cubic PtIn8O8 in #225 was studied in ML-r²SCAN, where its electron effective mass equals 0.155 m_e.
amorphous SiO2/HfO2 with a mixed-oxide dipole layer (50% B, 50% Ho) was studied in ML-r²SCAN (remark: a learned potential made the glass; this method failed a lab check; the HfO2 is largely crystalline), where its threshold shift equals -0.237 V.
Within ML-r2SCAN+D3, Ge0.57Se0.43 glass (remark: a learned potential made the glass) is found to have an estimated gap without tail states of 1.33 eV.
AlP/Al0.375Ga0.625As0.0625P0.9375 on AlAs(110) was studied in ML-HSE06 + spin-orbit coupling (remark: this method failed a lab check), where its hole barrier from the first layer into the second equals -0.40 eV.
Within ML-r²SCAN, the crystalline RuAlN2–a-HfO2 interface (remark: a learned potential made the glass; this method failed a lab check) is found to have an effective work function of 4.02 eV.
A dilute Ru solute in Ta in P63/mmc was studied in ML-r²SCAN, where its heat of solution from its element equals -0.80 eV.
Within ML-HSE06, hexagonal Pt4OI6 (10-10) in #186 (from the bulk band edges) is found to have an ionization potential of 6.06 eV.
Within ML-r2SCAN on a learned potential's paths, Se migration by the vacancy mechanism in TiIn2Ir5Se8O2 in F222 (path: the easiest) is found to have a migration barrier of 1.57 eV.
monoclinic Cu3PtGaGe3 (001) in #6 was studied in ML-RPBE, where its adsorption energy of H by RPBE equals 0.09 eV.
Within ML-r2SCAN with HSE06 band edges, an Y substitutional on Ba (Y_Ba) in orthorhombic Ba2Sn in #62 (remark: further charges may be stable) is found to have a transition level above valence band (+1/0) of 0.31 eV.
Within ML-r²SCAN, Ta0.47Sr0.32Zr0.21O1.915 glass (remark: a learned potential made the glass) is found to have a static dielectric constant of 16.7.
amorphous Ta14Se53Te16As17 was studied in ML-r2SCAN+rVV10 (remark: a learned potential made the glass), where its density equals 5.40 g/cm³.
Within ML-r2SCAN+rVV10, the (10-11) surface of LiIrSe2 in P-3m1 is found to have a surface energy of 0.87 J/m2.
Within ML-r²SCAN, trigonal Rb7Os2RhF18 in #164 is found to have a hole mass of 43 m_e.
Within ML-r²SCAN, triclinic C14H15BrN2O in #2 is found to have a static dielectric constant of 4.02.
Within ML-HSE06 + spin-orbit coupling, the Ge0.15625Si0.84375/Al0.75In0.25As heterojunction, strained to Ge (110) (remark: this method failed a lab check) is found to have a hole barrier from the first layer into the second of 0.30 eV.
Within ML-r²SCAN, monoclinic Ti20Si12C in #10 is found to have a bulk modulus of 155 GPa.
Within ML-DD-RSH-CAM, a vanadium substitutional on Ge in orthorhombic ordered Sn0.75Ge0.25O2 in #71 (remark: further charges may be stable) is found to have a transition level above valence band (0/-1) of 3.11 eV.
an aluminum phosphide (110)/InGaAs2(001) [zincblende (100)] heterostructure was studied in ML-r2SCAN+rVV10 with HSE06 band edges, where its valence offset (film less substrate) equals -1.14 eV.
Ba2ZrNi2GeO8 in Fmm2 (at 300 K) was studied in ML-r²SCAN, where its isotopically pure lattice thermal conductivity equals 2.45 W/(m K).
orthorhombic Al26In3Ga4Sb33 (010) in #31 was studied in ML-r2SCAN+rVV10, where its surface energy equals 0.69 J/m2.
ilmenite-type potassium metaantimonate was studied in ML-r2SCAN+rVV10, where its mean lattice thermal conductivity with one isotope of each element at 300 K by the Boltzmann equation in r2SCAN equals 7.0 W/(m K).
Within ML-r²SCAN, orthorhombic ScIrAl2 (130) in #63 is found to have a work function of 4.05 eV.
Within ML-HSE06 + spin-orbit coupling, the Ga0.5In0.5P/GaP0.75As0.25 heterojunction, strained to GaAs (110) (remark: this method failed a lab check) is found to have an electron barrier from the first layer into the second of -0.01 eV.
Mg7In15Ir2O32 in C2/m was studied in ML-r²SCAN, where its bulk modulus equals 159 GPa.
trigonal Rb3GdSb2O6 (12-33) in #164 was studied in ML-r²SCAN, where its surface energy equals 0.50 J/m2.
amorphous In35Zn33Si18Sn14 oxide was studied in ML-r2SCAN+rVV10 (remark: a learned potential made the glass), where its Young's modulus equals 99 GPa.
the Lu3Al–a-ZrO2 interface was studied in ML-r²SCAN (remark: a learned potential made the glass; this method failed a lab check), where its effective work function equals 3.60 eV.
Ag2CdSiTe4 in I-42m was studied in ML-HSE06+D3, where its formation energy equals -0.20 eV/atom.
The (11-20) surface of Ti6ON in R-3 was studied in ML-r²SCAN, where its work function equals 3.50 eV.
Within ML-QSGW, orthorhombic LuS2 in #62 is found to have an estimated band gap of 1.87 eV.
amorphous Fe53Nb47 was studied in ML-r²SCAN (remark: a learned potential made the glass), where its density equals 8.19 g/cm³.